# Output of a DFT surrogate for known or invented materials

ML-r2SCAN meta-GGA run on Fe₁₀Ga₂PdSnZn₂ (R3̄m) finished: elastic stiffness constant C13 = 70 GPa
ML-r2SCAN meta-GGA run on AuCu₂Zn₅ (Immm) finished: elastic stiffness constant C13 = 97 GPa
ML-r2SCAN meta-GGA run on BaCuS₂ (P4/nmm) finished: elastic stiffness constant C13 = 37 GPa
ML-r2SCAN+rVV10 run on SrBa2As2 (P-3m1) finished: elastic stiffness constant C13 = 19 GPa
ML-r2SCAN meta-GGA run on Co₁₆Fe₁₀Mn₈Ta₃ (C2/m) finished: elastic stiffness constant C13 = 114 GPa
ML-r2SCAN meta-GGA run on Al₈PSi₃Te₄ (R3̄m) finished: elastic stiffness constant C13 = 29 GPa
ML-r2SCAN meta-GGA run on C₃NbZr₂ (Immm) finished: elastic stiffness constant C13 = 142 GPa
ML-r2SCAN meta-GGA run on Al₂S₅Sr₂ (Pna2₁) finished: elastic stiffness constant C13 = 29 GPa
ML-r2SCAN+rVV10 run on H₃NOSZr₅ (P2₁/c) finished: elastic stiffness constant C13 = 107 GPa
ML-r2SCAN meta-GGA run on Fe₃Nb₄Ta (P4/mmm) finished: elastic stiffness constant C13 = 133 GPa
ML-r2SCAN+U run on SrBaCo2F8 (P2/m) finished: elastic stiffness constant C13 = 44 GPa
ML-r2SCAN meta-GGA run on Sr2Pd4SnAs3 (P-4m2) finished: elastic stiffness constant C13 = 80 GPa
ML-r2SCAN+U run on Be₂O₈RhV (P1̄) finished: elastic stiffness constant C13 = 66 GPa
ML-r2SCAN+rVV10 run on PtGeF6 (C2/m) finished: elastic stiffness constant C13 = 28 GPa
ML-r2SCAN meta-GGA run on AgSTeY (P3m1) finished: elastic stiffness constant C13 = 45 GPa
ML-r2SCAN meta-GGA run on Ag2GaAsO4 (P-3m1) finished: elastic stiffness constant C13 = 80 GPa